Rough figures, taken from calculations and perturbed at random.

The short answer is that the approximate r2SCAN+rVV10 with HSE06 band edges conduction band offset of AlF3 with respect to ScTaO4 for the AlF3(01-12) [R-3c]/ScTaO4(010) [P2/c] heterointerface is 1.6 eV.
Based on approximate HSE06 hybrid DFT, the highest saddle-point energy for solute jumps for C migration by the vacancy mechanism in BN (F-43m, zinc-blende, on N's site, paired with a vacancy of N, charge 0) is estimated at 6.37 eV.
For the (+3/+2) defect level above the top of the valence band for the Ga_Al–Cu_i pair in alpha-Al2O3, the approximate HSE06 hybrid DFT value is about 1.08 eV.
In this work, the unrelaxed interfacial cleavage energy for 1L-SnS/ZrSiTe at the approximate r2SCAN+rVV10 level is 0.3 J/m².
This section concerns Li interstitial migration in orthorhombic Si2N2O (singly positive), whose migration barrier height along [0 0 1] in approximate HSE06 hybrid DFT is about 0.34 eV.
For the activation energy of the diffusion coefficient of Zn migration by the vacancy mechanism in Co (P63/mmc, hcp, on Co's site, paired with a vacancy of Co), approximate r2SCAN meta-GGA yields about 2.32 eV.
Q: What is the approximate HSE06 hybrid DFT binding energy ((Al_Si–Au_Si)^0 from Al_Si^-1 + Au_Si^+1, energy released on pairing) for the Al_Si–Au_Si pair in Si-I? A: about 1.5 eV.
For a vacancy of O next to interstitial H in HfO2 (Pca21), the binding energy ((V_O–H_i)^-1 from V_O^0 + H_i^-1, energy released on pairing) at the approximate r2SCAN meta-GGA level of theory is about 0.7 eV.
For F on O's site next to Sc on Hf's site in HfZrO4 (Pc, an ordered alloy), approximate HSE06 hybrid DFT gives the binding energy (neutral defects, energy released on pairing) as about 4.44 eV.
Note that the approximate HSE06 hybrid DFT metastable (+1/0) defect level below the bottom of the conduction band for the As_Si–Sn_Si pair in α-quartz SiO2 (#154) is 3.35 eV.
With exchange and correlation described by approximate HSE06 hybrid DFT, the (-1/-2) defect level above the top of the valence band for the N_O–Zn_In pair in cubic In2O3 (remark: at or just beyond a band edge in HSE06) is 2.89 eV.
The value we adopt for the approximate HSE06 hybrid DFT metastable (0/-1) defect level below the bottom of the conduction band of the O_i–O_i pair in monoclinic InGaZnO4 (#10, compositionally ordered alloy) is about 0.01 eV.
The entry for vacancy-assisted diffusion of substitutional Cu on Zn sites in wurtzite ZnO (doubly negative, unpaired electrons: 1) records the approximate r2SCAN meta-GGA highest saddle-point energy for solute jumps as 1.2 eV.
The approximate HSE06 hybrid DFT data give the three-dimensional migration energy for vacancy-assisted diffusion of substitutional P on Te sites in zinc-blende ZnTe (singly positive) as 2.2 eV.
We report the approximate r2SCAN+rVV10 with HSE06 band edges valence band offset of InAs with respect to ScNbO4 for the InAs(110) [F-43m]/ScNbO4(110) [P2/c] heterointerface as about 3.30 eV.
